Compound & Symmetry & System & Theory & Remark & Result \\
\hline
Ti3O & R-3c & - & ML-r2SCAN meta-GGA & - & resistivity ρ at 300 K 60 μΩ cm \\
Ru(0001) on Y2O3(110) (bixbyite structure) & - & - & ML-r²SCAN+rVV10 with HSE06 band edges & - & electron Schottky barrier 2.41 eV \\
LuMo in contact with amorphous SiO2 & - & - & ML-r2SCAN meta-GGA & a learned potential made the glass & rigid work of separation 2.70 J/m2 \\
Ag2 Ba1 In4 Rb1 Sn2 & No. 225 & (111) surface & ML-r2SCAN meta-GGA & - & work function Φ 3.02 eV \\
Cu2 Si1 Te4 Zn1 & No. 82 & H interstitial & an ML model of the study of a defect (r²SCAN, against HSE06's band edges) & further charges may be stable & formation energy of the defect with the Fermi level at mid-gap, under growth conditions that favour it 1.55 eV \\
Ag1 Al1 Cd2 Te4 & No. 121 & Si incorporated on the Al sublattice & ML-HSE06 hybrid DFT & further charges may be stable & (+1/0) donor level above the valence band 1.59 eV \\
Ru & No. 194 & dilute Cr impurity & ML-r2SCAN meta-GGA & - & dissolution energy from the elemental solute 0.19 eV \\
N1 W2 & No. 60 & (001) surface & ML-r2SCAN meta-GGA & - & work function Φ 4.50 eV \\
rhombohedral perovskite LaCoO3 & - & - & ML-r2SCAN meta-GGA & without LO-TO splitting & ω_max(Γ) 669 cm⁻¹ \\
Cd in Co at 400 K & - & - & ML-r2SCAN meta-GGA & - & segregation free energy at grain boundaries (ΔF_seg) -0.68 eV \\
Cr2 Ga1 Te4 & No. 227 & - & ML-PBEsol+SOC & - & resistivity ρ at 300 K 78 μΩ cm \\
Sr2Cu2In & R-3m & - & ML-r²SCAN+rVV10 & - & E_form -0.18 eV per atom \\
Fm-3m SrS(100) on Pm-3m CsPbBr3(100) & - & - & ML-r²SCAN+rVV10 with HSE06 band edges & - & VBO (SrS relative to CsPbBr3) -0.90 eV \\
Mg1 Mo2 Ni2 O9 & No. 13 & - & ML-r2SCAN meta-GGA & - & effective mass of a hole (m*_h) 5.0 m_0 \\
amorphous Al-B-P (22 at.% B and 21 at.% P, balance Al) & - & - & ML-r2SCAN meta-GGA & a learned potential made the glass & ΔE_form -0.10 eV per atom \\
Ga5 O12 Sc3 & No. 230 & Si incorporated on the Ga sublattice & ML-r²SCAN with HSE06 band edges & further charges may be stable & (+1/0) donor level above the valence band 5.12 eV \\
tetragonal BaTiO3 (100)/SmSF (001) interface & - & - & ML-r²SCAN+rVV10 with HSE06 band edges & 4f levels left out & VBO (BaTiO3 relative to SmSF) 0.17 eV \\
amorphous tantalum aluminum silicon oxide (Ta0.48Al0.27Si0.25O2.105) & - & - & an ML model of a learned potential & - & density (d) 4.77 g cm⁻³ \\
CaY2Po4 & Pnna & - & ML-r²SCAN+rVV10 & without LO-TO splitting & ω_max(Γ) 193 cm⁻¹ \\
Mo(110) on V2O5(001) (shcherbinaite structure) & - & - & ML-r²SCAN+rVV10 with HSE06 band edges & - & electron Schottky barrier 0.38 eV \\
C16H12Cl2O4 & No. 2 & - & ML-HSE06, on the structure from r²SCAN+rVV10 & - & high-frequency dielectric constant (HSE06) 3.02 \\
Al1 B1 C2 La4 Th2 & No. 225 & - & ML-r2SCAN meta-GGA & - & resistivity ρ at 300 K 130 μΩ cm \\
Au5 Cu2 Ga6 Pd8 & No. 12 & (010) surface & ML-r2SCAN meta-GGA & - & work function Φ 4.80 eV \\
Ge3 La1 Ta1 & No. 107 & - & ML-r2SCAN meta-GGA & - & mean linear CTE at room temperature 10.8 ppm/°C \\
Pb (001)/SrF2 (110) interface & - & - & ML-r²SCAN+rVV10 & this method failed a lab check & ideal work of separation 0.28 J/m2 \\
LaZrPtRh & C2221 & (021) surface & ML-r2SCAN meta-GGA & - & r²SCAN adsorption energy of S -3.22 eV \\
GaAs (100) contacted by Pd2Ga & - & - & ML-r²SCAN with HSE06 band edges & this method failed a lab check & electron Schottky barrier 0.77 eV \\
Cs3CeBi2S6 & C2/m & - & ML-r²SCAN+rVV10 & - & effective mass of a hole (m*_h) 48 m_0 \\
amorphous tellurium yttrium oxide (Te0.62Y0.38O1.81) & - & - & ML-HSE06 hybrid DFT & a learned potential made the glass & estimated electronic band gap taking tail states into account 3.80 eV \\
AlAs1−xSbx (x = 0.9375)–In0.375Al0.625As0.75Sb0.25 heterointerface on InAs(110) & - & - & ML-HSE06+SOC & this method failed a lab check & CBO (In0.375Al0.625As0.75Sb0.25 relative to AlAs0.0625Sb0.9375) -0.66 eV \\
As4 Be1 Sn2 Zn1 & No. 82 & (102) surface & ML-r2SCAN meta-GGA & - & specific surface energy 0.77 J/m2 \\
Cd1 Cu2 Ge1 O3 S1 & No. 8 & Cu-site vacancy & ML-r²SCAN+rVV10 with HSE06 band edges & further charges may be stable & (0/-1) acceptor level above the valence band 0.21 eV \\